Learned estimates of DFT results for possibly hypothetical materials (not simulated directly)

When AlGa2LaGe [No. 129] is calculated with ML-r²SCAN, the universal anisotropy index is 1.11. When Au6Ge5S9 [No. 17] is calculated with ML-r2SCAN+rVV10, the universal anisotropy index is 1.76. We ran ML-r²SCAN on Hf21Ca2Sr4O48 [No. 1] and found that its universal anisotropy index is 0.32. We ran ML-r²SCAN on Ag3Li2B2 [No. 55] and found that its universal anisotropy index is 1.37. We ran ML-r²SCAN on C14H15N3 [No. 9] and found that its universal anisotropy index is 2.35. When RuCoMg2Ge2 [No. 72] is calculated with ML-r²SCAN, the universal anisotropy index is 0.31. We ran ML-r²SCAN on RuZr2C2 [No. 139] and found that its universal anisotropy index is 0.40. We ran ML-r2SCAN+U on WFe4Ba3O12 [No. 194] and found that its universal anisotropy index is 0.200.